Predictions of a model fitted to DFT for materials that may not exist (not calculations)

[ML-r²SCAN] melt-quenched amorphous 57.5SiO2–32BaO–10.5B2O3 (mol%) (remark: a learned potential made the glass): low-frequency dielectric constant = 8
[ML-r²SCAN] melt-quenched amorphous Hf0.61La0.39O0.555N0.833 (remark: a learned potential made the glass): low-frequency dielectric constant = 26
[ML-r²SCAN] melt-quenched amorphous 34.2Al2O3–33.6SiO2–32.2TiO2 (mol%) (remark: a learned potential made the glass): low-frequency dielectric constant = 9
[ML-r²SCAN] amorphous As31Ge36Se25Te8 (remark: a learned potential made the glass): low-frequency dielectric constant = 19
[ML-r²SCAN] melt-quenched amorphous Hf0.94Al0.06O0.788N0.788 (remark: a learned potential made the glass): low-frequency dielectric constant = 24
[ML-r²SCAN] melt-quenched amorphous 69.2HfO2–22.7SiO2–8.1La2O3 (mol%) (remark: a learned potential made the glass): low-frequency dielectric constant = 16
[ML-r²SCAN] melt-quenched amorphous 77.3TiO2–8Ta2O5–7.4La2O3–7.4Al2O3 (mol%) (remark: a learned potential made the glass): low-frequency dielectric constant = 25
[ML-r²SCAN] melt-quenched amorphous 83SiO2–17B2O3 (mol%) (remark: a learned potential made the glass): low-frequency dielectric constant = 3.6